{"compound": "monoclinic intermetallic SrLa5Bi6", "space_group": "C2/m, #12", "method": "ML-r2SCAN+rVV10", "remark": "probably metallic, and in good metals electrons carry most of the heat", "minimum lattice thermal conductivity [W/(m K)]": 0.335}
{"compound": "monoclinic BaMg2Cd2SeO4", "space_group": "Pc, #7", "method": "ML-DFT (r2SCAN)", "minimum lattice thermal conductivity [W/(m K)]": 0.816}